Compound, Space group, Case, Theory, Electron work function [eV]
orthorhombic MoIrPt2, Pmm2, (001) surface, ML-DFT-r2SCAN, 5.37
orthorhombic Ac2LaIn6Co2Ag4, Cmm2, (001) surface, ML-r2SCAN+rVV10, 3.64
orthorhombic Er5Sc2Pd2S2, Imm2, (010) surface, ML-DFT-r2SCAN, 3.14
cubic Rb2MoI6, Fm-3m, (110) surface, ML-r2SCAN+rVV10, 5.76